Estimates, from a fitted model

# ML-estimated incompressibility [GPa]; ML-estimated highest phonon frequency [cm⁻¹]; ML-estimated Hill shear modulus [GPa]
C2ClO 8 2003 4.74
SrRhGe3 80 239 35.0
BaY2O4 (barium yttrium oxide) 120 595 63
Gd(SeH)3 28 2036 14.4
LaZn0.2Si0.8 65 299 39.6
Sc1.5Zr0.4F2.5 90 501 44.2
Cs2WO0.9Cl5.1 13 744 6.7
Ge3Sb7 43 213 22.9
SrMgSiO3F2 90 1000 49.2
In2Fe3Ti3O12 160 746 62
V4Ag0.97Mg0.03 160 313 58
Mn6NiH2W3O17 130 1326 47.8
Rh6B 270 441 116
Ta2SnC 200 619 84
HoRu3Si2 200 422 96
Sm4IrMg 58 208 22.7
Ba5Li2Sn2Ge5 37 321 24.3
tetragonal SmCu4.38Co7.62 (I4/mmm, #139) 140 309 60
BrO2 16 901 11.1
La3Ta9In4Si3Ge 130 370 68
Au1.45Mn0.58As0.9603B0.0097 90 214 22.6
Ho2Pb2O7 170 676 75
Mo3Sb6.68Te0.32 110 259 61
CaZnAsF 66 320 34.1
PH3OF6 13 2597 7.3
SmGaO3 190 684 92
GaIrO2 240 678 97
Cs2HgS2 16 340 7.0
Sb3Pd7 140 207 29.5
ZrAl3BiSe5 36 395 20.6
Rh2O6 100 809 64
P4/mmm HfFe2Co3 180 285 75